Surrogate-model predictions

ML-estimated r²SCAN+rVV10 run on Fm-3m Ir(100) on P63/mmc ScTe(10-11) finished: work of separation W_sep = 4.15 J/m²
ML-estimated r²SCAN+rVV10 run on ThSe (100) deposited on NbP (001) finished: work of separation W_sep = 2.41 J/m²
ML-estimated r²SCAN+rVV10 run on K3Sb (0001) deposited on InGaN2 (100) [wurtzite (11-20)] finished: work of separation W_sep = 0.72 J/m²
ML-estimated r²SCAN+rVV10 run on Pmmn Cu3Al(100) on P3112 V6C5(0001) finished: work of separation W_sep = 3.92 J/m²
ML-estimated r²SCAN+rVV10 run on YCu5 (11-21) deposited on AgScO2 (01-12) (remark: this method failed a lab check: work of separation) finished: work of separation W_sep = 2.06 J/m²
ML-estimated r²SCAN+rVV10 run on TbZn (110) deposited on YbHg (100) finished: work of separation W_sep = 2.06 J/m²
ML-estimated r²SCAN+rVV10 run on I41/a HfGeO4(001) on Fm-3m NaH(100) finished: work of separation W_sep = 0.67 J/m²
ML-estimated r²SCAN+rVV10 run on PdSi (101) deposited on hexagonal Co (0001) finished: work of separation W_sep = 3.47 J/m²
ML-estimated r²SCAN+rVV10 run on Fm-3m PaAs(100) on P63mc MoN(10-10) finished: work of separation W_sep = 2.88 J/m²
ML-estimated r²SCAN+rVV10 run on InTe (110) deposited on MgTiO3 (0001) (remark: this method failed a lab check: work of separation) finished: work of separation W_sep = 0.69 J/m²
ML-estimated r²SCAN+rVV10 run on WC (10-10) deposited on Pd (100) finished: work of separation W_sep = 4.29 J/m²
ML-estimated r²SCAN+rVV10 run on Fe (110) deposited on Zr5Si3 (10-10) finished: work of separation W_sep = 4.27 J/m²
ML-estimated r²SCAN+rVV10 run on I4/mmm Pt2Si(100) on I4/mmm SnF4(001) (remark: this method failed a lab check: work of separation) finished: work of separation W_sep = 0.38 J/m²
ML-estimated r²SCAN+rVV10 run on ZrW2 (111) deposited on Th3N4 (0001) (remark: this method failed a lab check: work of separation) finished: work of separation W_sep = 2.89 J/m²
ML-estimated r²SCAN+rVV10 run on Pmmn Cu3Ge(001) on P63/mmc Tb(0001) finished: work of separation W_sep = 2.93 J/m²
ML-estimated r²SCAN+rVV10 run on Pm-3m SrTl(100) on Pnma CaZrO3(010) (remark: this method failed a lab check: work of separation) finished: work of separation W_sep = 1.59 J/m²